## monoclinic Ca2Sn2As3P (C2)
ML-DFT-r2SCAN results
r2SCAN-calculated ε_inf: 9

## triclinic MgFe3Ge2O9 (P1)
ML-DFT-HSE06 results
high-frequency relative permittivity: 4.0

## monoclinic Zn2TiO4 (C2/m)
ML-DFT-HSE06 results
high-frequency relative permittivity: 4.3

## DyCrTeO6 (P-31c)
ML-r2SCAN+U and HSE06 results
high-frequency relative permittivity: 3.8